ML estimates for real and hypothetical materials (not calculations):

At the ML model of a learned potential level, amorphous As51Mg36Sr13 oxide shows a mass density ρ_m of 3.72 g/cm³.